Rough figures, taken from calculations and perturbed at random.

What does approximate PBE0 give for the donor level (+1/0) above E_v of a vacant La site neighboring a substitutional Si impurity at the Al site in rhombohedral LaAlO3 (R-3c) (remark: the host may rearrange around Si_Al–v_La(+1); the host may rearrange around Si_Al–v_La(0))? about 0.78 eV.
In the case of the BN/LaOBr vdW heterojunction, the conduction band offset of BN with respect to LaOBr from approximate r2SCAN+rVV10 with HSE06 band edges is about 1.4 eV.
For the conduction band offset of YOF with respect to PbS for R-3m YOF(0001) deposited on Fm-3m PbS(111), the approximate r2SCAN+rVV10 with HSE06 band edges value is about 2.37 eV.
For reference, the approximate hybrid DFT (HSE06) metastable double acceptor level (-1/-2) above E_v for a substitutional Ga impurity at the Al site neighboring a substitutional C impurity at the Al site in sapphire (Al2O3) (remark: C_Al–Ga_Al(-1) has rearranged away from the named sites) is 6.43 eV.
In the approximate DFT (r2SCAN) description of Re migration by the vacancy mechanism in W (Im-3m, bcc, on W's site, paired with a vacancy of W) (remark: The final single points moved r2SCAN's barrier by +0.27 eV, so it depends on the k-points, or on which electronic state a run finds), the maximum saddle-point energy of jumps in which the solute moves is 2.22 eV.
Turning to a vacancy of O next to interstitial H in MgO (Fm-3m) (remark: the atom fills the vacancy; at or just beyond a band edge in HSE06), the approximate PBE0 transition level (+1/-1) below E_c amounts to 0.64 eV.
In the case of Pnma Sr2Si(001) deposited on P-3m1 La2O2S(01-11), the valence band offset of Sr2Si with respect to La2O2S from approximate r2SCAN+rVV10 with HSE06 band edges is 2.93 eV.
The approximate DFT (r2SCAN) E_m in the (0 0 1) plane for K interstitial migration in wurtzite AlN (q=+1) (remark: r2SCAN's barrier changed by +0.34 eV from the smaller supercell to the larger, so it may not be converged in the cell's size) is about 1.20 eV.
